| compound | symmetry | system | theory | remark | result |
|---|---|---|---|---|---|
| orthorhombic LiKS | Pnma | nitrogen substitutional on sulfur (N$_\text{S}$) | ML-r2SCAN+rVV10 with HSE06 band edges | further charges may be stable | E(0/-1) - E$_{VBM}$ 2.5 eV |
| monoclinic CaBa$_2$TeO$_6$ | P2$_1$/c | (0 1 0)-oriented surface, from the bulk band edges | ML-hybrid DFT (HSE06) | - | ionization potential 7.2 eV |
| tetragonal ZrSbSn$_2$Te$_2$ | P4mm | - | ML-r2SCAN+rVV10 | - | bulk modulus B$_0$ 64 GPa |
| Ti2Mn2RhIrGe2 | P-4m2 | - | ML-DFT (r2SCAN) | - | bulk modulus B$_0$ 234 GPa |
| orthorhombic Be$_{13}$Au$_2$Te$_{14}$ | P222$_1$ | - | ML-r2SCAN+rVV10 | - | G-modulus 37 GPa |
| triclinic Zn$_4$P$_6$O$_{19}$ | P$\bar{1}$ | - | ML-DFT (r2SCAN) | - | effective hole mass 10 m0 |
| As1 Cu3 S4 | Pmn21 | neodymium on the copper site, at the defect's most favorable μ limit | ML-r2SCAN with HSE06 band edges | further charges may be stable | formation energy with the Fermi level at midgap 2.9 eV |
| a-Hf$_{12.8}$B$_{11.8}$W$_{11.1}$O$_{39.9}$N$_{24.4}$ | - | - | ML-r2SCAN+rVV10 | a learned potential made the glass | formation energy E$_f$ -2.1 eV/atom |